Estimated by a model fitted to DFT

We ran ML-predicted r2SCAN+rVV10 on Si(100) (Fd-3m) covered by Ta2Se3(10-1) (P21/m) (remark: this method failed a lab check: work of separation) and found that its work of separation is 0.94 J/m². When CuAl2(211) (I4/mcm) covered by Fe4N(100) (Pm-3m) is calculated with ML-predicted r2SCAN+rVV10, the work of separation is 3.87 J/m².